Surrogate-model predictions

| formula | symmetry | case | functional | result |
|---|---|---|---|---|
| monoclinic HfO2 | - | Cd_Hf-W_Hf complex | ML-estimated HSE06 | charge-neutral pair binding energy 5.22 eV |
| 4H-SiC | - | As on C's site next to C on Si's site | surrogate HSE06 | binding energy (positive if they attract) (As_C(+1) + C_Si(0) → As_C–C_Si(+1)) 1.23 eV |
| silicon | - | N interstitial beside Zn replacing a Si atom | ML-estimated HSE06 | association energy for Zn_Si(0) + N_i(+1) → Zn_Si–N_i(+1) 1.51 eV |
| rutile GeO2 | P42/mnm | S on the O sublattice adjacent to the Cd_Ge substitutional defect | ML-HSE06 | binding energy with pair and constituents neutral 2.08 eV |
| α-Al2O3 | - | Zr substituting for Al adjacent to substitutional Fe on the Al site | ML-HSE06 | binding energy (positive if they attract) (Fe_Al(-1) + Zr_Al(+1) → Fe_Al–Zr_Al(0)) 1.02 eV |
| wurtzite AlN | - | interstitial vanadium atom adjacent to the N vacancy | estimated HSE06 hybrid DFT | binding energy of the complex (> 0 is attractive) for neutral pair from neutral constituents 2.87 eV |
| wurtzite BeO | P63mc | In on Be's site next to a vacancy of O | ML-HSE06 | binding energy in the neutral charge state 4.08 eV |
| Hf0.5Zr0.5O2 in hafnia's polar orthorhombic form, with Hf and Zr in alternate (001) planes | - | Sc_Zr-V_Zr pair | ML-predicted HSE06 | pair binding energy at total charge -5 -0.48 eV |
| B4 ZnO | - | complex of Se in place of one O atom and substitutional Sr on the Zn sublattice | estimated HSE06 | energy released by the reaction Se_O(+2) + Sr_Zn(0) → Se_O–Sr_Zn(+2) 0.25 eV |
| α-quartz SiO2 | - | first-neighbour pair formed by the Se_O substitutional defect and an extra N atom between lattice sites | ML-estimated HSE06 | binding energy (positive if they attract) (between neutral defects) 0.54 eV |
| diamond (C) | - | B atom occupying a C site paired with a Ni_i interstitial | ML-predicted HSE06 | binding energy of the neutral pair 3.84 eV |
| hexagonal La2O3 | - | Ag occupying one La site paired with Si on the La sublattice at nearest-neighbour distance | ML-predicted HSE06 | pair binding energy (Ag_La(-2) + Si_La(-1) → Ag_La–Si_La(-3)) 0.24 eV |
| zinc-blende GaP | - | one Si atom in place of a host Ga atom as a nearest neighbour of the Cu_i defect | ML-predicted HSE06 | binding energy for Si_Ga(+1) + Cu_i(+1) → Si_Ga–Cu_i(+2) -0.29 eV |
| monoclinic Ga2O3 | - | nearest-neighbor pair of interstitial iron and arsenic replacing an oxygen atom | surrogate HSE06 | charge-neutral pair binding energy 1.86 eV |
| GaSb-I | - | La_Ga substitution paired with a N_Sb substitution | surrogate HSE06 | fixed-charge binding energy (q = 0) 0.81 eV |
| germanium | - | interstitial K next to interstitial K | ML-estimated HSE06 | binding energy (positive if they attract) (K_i(+1) + K_i(+1) → K_i–K_i(+2)) -0.15 eV |